Provenance: each value below was estimated by a machine-learned model emulating the named method, and none was calculated or measured. Some random noise has been added.

For C occupying one Te site in the first coordination shell of the Te monovacancy in zinc-blende ZnTe, the ML-estimated HSE06 neutral-pair binding energy (positive when the pair is more stable than its separate neutral parts) is 2.47 eV.
Checked the ML-estimated r2SCAN dopant segregation energy for an extra Pt atom between lattice sites at the boundary between Si(001) and a film of NbC (remark: an idealized interface) and got about -2.6 eV.
Estimated interfacial dopant segregation energy for an interface between EuSi2 (ThSi2 type) and Si(001) containing interstitial Ti (remark: an idealized interface) (ML-estimated r2SCAN): -2.33 eV.
Using ML-estimated r2SCAN, we find that the segregation energy (negative when the best interface site is more stable than a site inside the semiconductor) for the Cl interstitial at the junction of BaSi (relaxed from COD 2311051) and Si(001) (remark: an idealized interface) is -4.49 eV.
The ML-estimated HSE06 data give the neutral-pair binding energy (positive when the pair is more stable than its separate neutral parts) for As on the O sublattice as a nearest neighbour of the Al monovacancy in LaAlO3 (R-3c) as 5.18 eV.
Within ML-estimated HSE06, the trapping energy (energy released when the neutral cluster binds one more neutral interstitial) for a vacancy decorated with four C on adjacent substitutional sites in germanium with the S interstitial attached comes to 3.3 eV.
In the ML-estimated HSE06 description of a vacancy with three S and one Ga on neighbouring lattice sites in germanium, the full dissociation energy (cost of separating the cluster into a vacancy and individual dopants, all neutral) is 7.0 eV.
The binding energy (energy released when two neutral defects form a neutral pair) obtained with ML-estimated HSE06 for an extra Zr atom between lattice sites as a nearest neighbour of the Ru interstitial in ZnO is about 0.6 eV.
For the impurity-modified work of separation for the Rh(111)/rock salt-type LiF(001) interface after the addition of O at a dose of 8.1e14 cm^-2 (remark: this method failed a lab check: a work of adhesion's change between two substrates), the ML-estimated r2SCAN+rVV10 value is 0.4 J/m2.
Property: bulk-to-interface segregation energy; system: an interface between amorphous Hf0.9Si0.1O1.45N0.36 and SiGe(001) containing an interstitial Cu atom (remark: an idealized interface; a learned potential made the glass); ML-estimated r2SCAN value: about -0.3 eV.
With exchange and correlation described by ML-estimated HSE06, the pairwise binding energy for As at a site normally held by Ge and an extra Ta atom between lattice sites in adjacent positions in the SiGe (F-43m) lattice (remark: all defects neutral) is about 0.2 eV.
Within ML-estimated r2SCAN, the segregation energy (minimum dopant energy over interface sites minus its energy within the semiconductor) for substitutional C on the Ge site at the boundary between Ge(111) and a film of TiSi (remark: an idealized interface) comes to -1.5 eV.
The ML-estimated HSE06 result for the complex binding energy (sum of the two neutral formation energies minus that of the neutral pair) of substitutional Ca on the Si site next to the Sc interstitial in Si (Fd-3m) is 2.89 eV.
Property: interfacial work of separation (both surfaces relaxed, impurity retained by the one that binds it more strongly); system: an interface holding 2.6e14 atoms/cm² of F between Au(001) and ZrO2(210) (polar orthorhombic hafnia structure) (remark: not checked against measurements); ML-estimated r2SCAN value: 0.80 J/m2.
